Output of a DFT surrogate:

When indium silicon hafnium oxide glass (Si/(In+Si+Hf) = 0.2, Hf/(In+Si+Hf) = 0.05) is calculated with ML-r2SCAN with HSE06's shift (remark: a learned potential made the glass; this method failed a lab check), the estimated Tauc band gap is 2.77 eV. When amorphous Si45Hf27Pb21Te7 oxide is calculated with ML-r2SCAN with HSE06's shift (remark: a learned potential made the glass; this method failed a lab check), the estimated Tauc band gap is 4.45 eV. When S-As-Sb glass (17 at.% As and 9 at.% Sb, balance S) is calculated with ML-r2SCAN with HSE06's shift (remark: a learned potential made the glass; this method failed a lab check), the estimated Tauc band gap is 2.01 eV. We ran ML-r2SCAN with HSE06's shift on amorphous Zn23As5Te54S18 (remark: a learned potential made the glass; this method failed a lab check) and found that its estimated Tauc band gap is 0.79 eV. When SiZnON glass (34 at.% Si, 5.5 at.% Zn, 34.5 at.% O and 26 at.% N) is calculated with ML-r2SCAN with HSE06's shift (remark: a learned potential made the glass; this method failed a lab check), the estimated Tauc band gap is 4.62 eV. When amorphous Hf62As32Co6 oxide is calculated with ML-r2SCAN with HSE06's shift (remark: a learned potential made the glass; this method failed a lab check), the estimated Tauc band gap is 4.95 eV. We ran ML-r2SCAN with HSE06's shift on NaCaON glass (36.4 at.% Na, 25.3 at.% Ca, 28 at.% O and 10.3 at.% N) (remark: a learned potential made the glass; this method failed a lab check) and found that its estimated Tauc band gap is 2.39 eV. We ran ML-r2SCAN with HSE06's shift on NbSrON glass (29.3 at.% Nb, 3.6 at.% Sr, 47.6 at.% O and 19.5 at.% N) (remark: a learned potential made the glass; this method failed a lab check) and found that its estimated Tauc band gap is 3.25 eV. When SiTaON glass (21.3 at.% Si, 11.5 at.% Ta, 59.2 at.% O and 8.1 at.% N) is calculated with ML-r2SCAN with HSE06's shift (remark: a learned potential made the glass; this method failed a lab check), the estimated Tauc band gap is 4.36 eV. When amorphous Zn79Ni21 oxide is calculated with ML-r2SCAN with HSE06's shift (remark: a learned potential made the glass; this method failed a lab check), the estimated Tauc band gap is 2.34 eV. We ran ML-r2SCAN with HSE06's shift on Te-As-Sn-In glass (20 at.% As, 17 at.% Sn and 12 at.% In, balance Te) (remark: a learned potential made the glass; this method failed a lab check) and found that its estimated Tauc band gap is 0.50 eV. We ran ML-r2SCAN with HSE06's shift on Te-Sb-Ge-Sn glass (22 at.% Sb, 20 at.% Ge and 17 at.% Sn, balance Te) (remark: a learned potential made the glass; this method failed a lab check) and found that its estimated Tauc band gap is 0.31 eV.